* calcium metaniobate [C2/m], O vacancy migration, ion charge: -2, path: the easiest: ML-r²SCAN on a learned potential's paths migration barrier 0.7 eV
* Sn16O31S [Fmm2], Sn migration by the vacancy mechanism, charge: 3, path: the easiest: ML-HSE06 on a learned potential's paths migration barrier 2.6 eV
* Ba3SrTa2O9 [P63/mmc], Ba migration by the vacancy mechanism, charge: 2, path: the easiest: ML-r²SCAN on a learned potential's paths migration barrier 2.0 eV
* LuInS3 [Pnma], S vacancy migration, ion charge: -2, path: the easiest: ML-HSE06 on a learned potential's paths migration barrier 1.0 eV